Estimates, from a fitted model

For each compound: ML-estimated electron affinity χ [eV]; ML-estimated band gap [electronvolts]; ML-estimated volume modulus [GPa]; ML-estimated thermal conductivity [W/(m K)]; ML-estimated Young's modulus E [GPa]
Be3P2 = 3.3 1.56 100 19.6 178
CaSnBr4 = 3.1 3.31 19 0.54 22.9
Zn1.6Sn0.4N2 = 4.0 1.49 150 15.6 184
Nd2Al4Si2O13 = 1.5 7.20 150 3.30 221
SCl4 = 3.9 3.26 7.4 1.33 10.9
Ba6Ti3P9N23 = 1.9 2.93 110 3.83 172
EuCS0.85O0.15NI0.01 = 2.9 2.58 41 2.77 51
C5Si = 2.8 3.92 310 433 728
KTbZnSe3 = 1.8 2.47 30 1.27 44.5
Ge0.96Si0.04S2 = 3.9 3.45 22 3.73 37.1
BaCe6Ag2GeTe13 = 4.0 0.87 45 0.58 57
Ti2C5N6 = 4.0 2.74 33 8.4 55
GeH6CI3N = 3.8 1.59 11 1.11 14.1
Sr0.04Ca0.96S = 2.1 4.49 63 10.6 100
LuBr3 = 2.9 5.25 18 1.48 24.0
CNa5N2SnBr3 = 2.1 2.80 21 1.09 28.0